Task: estimate the ML-r²SCAN result for Ti8Ir2Ga in No. 12.
Answer: bulk modulus 148 GPa